Machine-learning estimates, not calculations

According to surrogate HSE, a pair made of C substituting for Si and Al substituting for Si (CSi–AlSi) in zircon-type HfSiO4 has a pair binding energy (energy released on pairing) for p-type limit, EF = Ev of 0.31 eV.

At the ML-predicted r²SCAN level, Mn hopping between interstitial positions in corundum Al2O3 (q=+2) shows a migration barrier of 3.57 eV.

According to ML-estimated HSE, a pair made of Ni in an interstitial position and Al substituting for Zr (Ni_i–Al_Zr) in monoclinic ZrO2 (P21/c, #14) has a pair binding energy (energy released on pairing) for neutral defects of 3.43 eV.

According to estimated HSE, Fe hopping between interstitial positions in rutile SnO2 (q=+2) has a migration barrier of 0.37 eV.

At the ML-estimated HSE level, a pair made of N substituting for O and K substituting for Hf (NO–KHf) in polar orthorhombic HfO2 (Pca21, #29) shows a pair binding energy (energy released on pairing) for neutral defects of 3.74 eV.

At the ML-estimated HSE level, a pair made of an O vacancy defect and Ca substituting for Si (VO–CaSi) in α-quartz SiO2 shows a pair binding energy (energy released on pairing) for (Ca_Si-Vac_O) (q = -1) from Ca_Si (q = -1) + Vac_O (q = 0) of 3.17 eV.

According to ML-estimated r²SCAN, Pd hopping between interstitial positions in cuprite Cu2O (q=+1) has a migration barrier of 0.62 eV.

At the surrogate HSE level, In on Ga's site next to Zn on Ga's site in beta-Ga2O3 (C2/m) shows a pair binding energy (energy released on pairing) for (In_Ga-Zn_Ga) (q = +1) from In_Ga (q = 0) + Zn_Ga (q = +1) of 0.01 eV.